Estimated by a model fitted to DFT

Crystal	Symmetry	Case	Theory	Remark	Result
diamond-cubic Ge	-	Au_Ge-Te_Ge complex	surrogate HSE06	-	energy lowering upon pairing, Au_Ge(-1) + Te_Ge(+2) → Au_Ge–Te_Ge(+1) 1.12 eV
wurtzite GaN	-	Y on Ga's site next to Zn on Ga's site	ML-predicted HSE06	shallow levels aren't counted	thermodynamic 0/-1 level above the valence band 0.4 eV
c-In2O3	-	Sn on In's site next to interstitial N	surrogate HSE06	-	binding energy (positive if they attract) (Sn_In(+1) + N_i(0) → Sn_In–N_i(+1)) 0.1 eV
HfO2	Pca21	nearest-neighbour pair of the P_Hf substitutional defect and the Al_Hf substitutional defect	estimated HSE06	-	charge-conserving binding energy for Al_Hf(-1) + P_Hf(-3) → Al_Hf–P_Hf(-4) 0.11 eV
orthorhombic Si2N2O	-	extra Na atom between lattice sites directly beside an extra H atom between lattice sites	ML-predicted HSE06	-	binding energy associated with H_i(+1) + Na_i(+1) → H_i–Na_i(+2) -0.61 eV
monoclinic ZrO2	-	complex of a gallium atom occupying a zirconium site and manganese substituting for zirconium	ML-predicted HSE06	-	pair binding energy for a Fermi level at mid-gap 0.04 eV
β-Ga2O3	C2/m	Si on Ga's site next to interstitial N	ML-estimated HSE06	shallow levels aren't counted	position of the +2/+1 level above the VBM 1.93 eV
C	Fd-3m	chlorine at a carbon site next to rhenium in place of one carbon atom	ML-estimated HSE06	-	charge-neutral pair binding energy 4.88 eV
rutile TiO2	-	1NN complex of Al substituting for Ti with Li at a site normally held by Ti	ML-predicted HSE06	-	fixed-charge binding energy for Al_Ti(-1) + Li_Ti(-1) → Al_Ti–Li_Ti(-2) 0.23 eV
theta-Al2O3	C2/m	nearest-neighbour pair of the K_Al substitutional defect and Co at an interstitial site	estimated HSE06	-	binding energy of the pair in charge state +1 1.9 eV
zinc-blende SiGe	-	complex of a Mg_Ge substitution and Se substituting for Si, an ordered alloy	surrogate HSE06	shallow levels aren't counted	ε(0/-1) − E_V 1.09 eV
SiC	P63mc	Mn migration by the interstitial mechanism, 4H, charge 0	ML-estimated r2SCAN	-	rate-limiting migration barrier 2.38 eV